# Learned estimates of DFT results (not first-principles results)

When LiN5Zr4(101) in I4/m is calculated with ML-RPBE, the CO adsorption energy (RPBE) is -0.82 eV.
When O12SnSr4Zn6 in C2/m is calculated with ML-r²SCAN, the predicted E_gap is 2.26 eV.
When 1L PdSe2 supported on NiSi2(111) is calculated with ML-r2SCAN+rVV10, the rigid work of separation is 1.84 J m-2.
We ran ML-r2SCAN+rVV10 on the (130) surface of KTl3Cl4 in Cmmm and found that its ionisation energy is 5.58 eV.
When AsCa2CrO6 in P21/m is calculated with ML-r2SCAN+U, the mh* is 4.5 mₑ.
We ran ML-RPBE on Au2InZr3(100) in P4/mmm and found that its DFT-RPBE adsorption energy E_ads of S is -3.01 eV.
When AgTa0.5Nb0.5O3/PbZrO3 on NdGaO3(001) is calculated with an ML model of a dielectric-dependent hybrid with spin–orbit coupling (remark: this method failed a lab check), the conduction band lineup (PbZrO3 measured from AgTa0.5Nb0.5O3) is 0.81 eV.
When amorphous Si29.2Ba8.3Y4.2O29.2N29.2 is calculated with ML-r2SCAN+rVV10 (remark: a learned potential made the glass), the formation energy per atom is -2.17 eV atom⁻¹.
We ran ML-r²SCAN on Li8Pd(001) in I4/mmm and found that its surface energy per unit area is 0.49 J m-2.
We ran ML-r²SCAN on AlN4Sc3(100) in Cm and found that its ionisation energy is 4.20 eV.
We ran ML-HSE06 with spin–orbit coupling on the Ga0.125In0.875Sb–Ga0.6875Al0.3125Sb heterointerface, strained to In0.25Al0.75Sb (001) (remark: this method failed a lab check) and found that its conduction band lineup (Al0.3125Ga0.6875Sb measured from In0.875Ga0.125Sb) is 0.35 eV.
We ran ML-r2SCAN+rVV10 with HSE06 band edges on Ni(001)/CaTiO3(100) (orthorhombic perovskite structure) and found that its ΦBn is 0.25 eV.
We ran ML-r²SCAN on Ho3InMnS7 in P63 (remark: without LO-TO splitting) and found that its highest-frequency Γ mode without LO–TO splitting is 371 1/cm.
We ran ML-evGW0 on H5N18 in P6522 and found that its predicted E_gap is 6.98 eV.
When O3PdZn in P-31c is calculated with ML-r2SCAN+rVV10, the bulk modulus K is 177 GPa.
When Rh vacancy hopping in Ag3Ca2Rh in R-3m (path: the easiest) is calculated with ML-r2SCAN on a learned potential's paths, the migration energy ΔEm is 1.46 eV.
When Cs2H5PdPtRb in Cmcm is calculated with ML-r²SCAN, the predicted E_gap is 1.78 eV.
When MoP2WZr4 in Pmmm is calculated with ML-r²SCAN, the modulus of rigidity (G) is 83 GPa.
We ran ML-r²SCAN on Al8B2P in P-62m and found that its plasma frequency is 6.34 eV.
When amorphous germanium-antimony-selenium (78 at.% Ge, 8 at.% Sb and 14 at.% Se) is calculated with ML-r²SCAN (remark: a learned potential made the glass), the static dielectric constant is 24.7.
We ran ML-r2SCAN with HSE06 band edges on Fe incorporated on the Li sublattice (FeLi) in LiO2Pr in P21/c (under the most favorable growth conditions for the defect) (remark: further charges may be stable) and found that its formation energy ΔEf with the Fermi level at the center of the bandgap is 0.74 eV.
When PtSn4 on ZnTe(001) is calculated with ML-r²SCAN, the γ_int is 0.59 J m-2.
We ran ML-r²SCAN on Al3Ge2Hf3Ni in P-62m and found that its intrinsic resistivity at 300 K is 62 uOhm cm.
We ran ML-HSE on IrNi8Se8 in Fm-3m and found that its predicted E_gap is 0.00 eV.